# Estimates from a network trained on simulations for real and hypothetical materials (not simulated directly)

Mg(0001)–ML BiOI interface by ML-r2SCAN+rVV10 with HSE06 band edges (remark: this method failed a lab check) → φBn -0.56 eV
P63/mmc GaS(0001) on F-43m ZnS(110) by ML-r2SCAN+rVV10 (remark: this method failed a lab check) → work of separation per unit area 0.22 J/m^2
tetragonal AgPd4Ni [P4/mmm] by ML-r²SCAN → plasma frequency 5.96 eV
A-type sesquioxide-structured La2O3(0001) with a Sb(0001) overlayer by ML-r2SCAN+rVV10 (remark: this method failed a lab check) → interface separation energy 0.31 J/m^2
R-3m MgAl2Se4(0001) on F-43m AlP(110) by ML-r2SCAN+rVV10 with HSE06 band edges → valence band lineup (MgAl2Se4 measured from AlP) 0.80 eV
1T-TaS2–ML SnSe interface by ML-r2SCAN+rVV10 with HSE06 band edges (remark: this method failed a lab check) → φBn 1.49 eV
CaBeGe [P-6m2], (11-21) surface by ML-r²SCAN → work function φ 3.67 eV
tetragonal Rh2EuAs2 [I4/mmm], (103) surface by ML-r²SCAN → work function φ 3.97 eV
triclinic Mg2PdF8 [P-1], for T = 300 K by ML-r2SCAN+rVV10 → lattice thermal conductivity κl in the absence of isotopic disorder 6.0 W m⁻¹ K⁻¹
tetragonal Sn2MgPbLi2O8 [P4_32_12], V(O) defect, in the growth environment that most promotes this defect by ML-r2SCAN with HSE06 band edges (remark: further charges may be stable) → defect formation enthalpy with the Fermi energy at midgap 1.17 eV
tetragonal Al3IrRe [P4/mmm] by ML-r²SCAN → modulus of elasticity in shear 118 GPa
monoclinic Ru5Cr [Cm], Ru and Cr on each other's sites, charge: 0 by ML-r²SCAN → site-exchange energy for two neighboring atoms -0.18 eV
KYSnO4 [P4/nmm], (201) surface by ML-r²SCAN → surface formation energy 0.89 J/m^2
orthorhombic CoTaHf [Ima2] by ML-r²SCAN → modulus of elasticity in shear 48.7 GPa
trigonal ZrBa3Se5 [P-3] by ML-r2SCAN+rVV10 (remark: without LO-TO splitting) → highest Γ-point phonon frequency 238 1/cm
Ag2VSiS4 [Pmn21] by ML-r²SCAN (remark: without LO-TO splitting) → highest Γ-point phonon frequency 522 1/cm
tetragonal CoSrSi3 [I4mm] by ML-r²SCAN → modulus of elasticity in shear 63 GPa
Mg(10-10) (P6_3/mmc) on top of Ca2Pt3O8(0001) (R-3m) by ML-r2SCAN+rVV10 with HSE06 band edges (remark: this method failed a lab check) → φBn 0.92 eV
orthorhombic Cr13Mo3 [Amm2] by ML-r²SCAN → predicted band gap Eg 0.00 eV
In0.5Ga0.5As0.5P0.5/MgS on GaAs(001) by ML-HSE06 + SOC (remark: this method failed a lab check) → valence band lineup (In0.5Ga0.5As0.5P0.5 measured from MgS) 2.41 eV
Cu host with Bi solute at T = 450 K by ML-r²SCAN → intergranular segregation free energy -1.05 eV
two-layer Ti5P2Te4 slab by ML-r2SCAN+rVV10 (remark: this method failed a lab check) → separation energy per unit area 0.379 J/m^2
non-crystalline Si0.54Zr0.46Ox by ML-r2SCAN+rVV10 (remark: a learned potential made the glass) → modulus of elasticity 84 GPa
La12PuIn4Cu2 [Pmm2], (011) surface by ML-r²SCAN → work function φ 2.94 eV
P4/mmm MnIr(110) on R-3c AlF3(0001) by ML-r2SCAN+rVV10 with HSE06 band edges (remark: this method failed a lab check) → φBn 3.82 eV
Ag(111)–ML ZrSe2 interface by ML-r2SCAN+rVV10 → unrelaxed W_sep 0.84 J/m^2
CuZn(110) on Li2O(111) (antifluorite structure) by ML-r2SCAN+rVV10 (remark: this method failed a lab check) → interface separation energy 0.53 J/m^2
Fm-3m Li2S(110) on I-42d ZnCN2(110) by ML-r2SCAN+rVV10 (remark: this method failed a lab check) → work of separation per unit area 0.73 J/m^2
trigonal Al6Mg2SrC6 [P-3m1], (0001) surface by an ML model of the study of adsorption in HSE06+D4 (starting from r2SCAN's structures) → energy of adsorption of hydrogen from D4-corrected HSE06 -0.79 eV
rhombohedral CdSc2O [R-3m] by ML-r²SCAN → modulus of elasticity in shear 53 GPa
crystalline MoTiN2 on top of a-ZrO2 by ML-r²SCAN (remark: a learned potential made the glass) → rigid work of separation 2.13 J/m^2
Ho5Se4S [I4/m] by ML-r²SCAN → electron-phonon resistivity at 300 K 41.8 μΩ·cm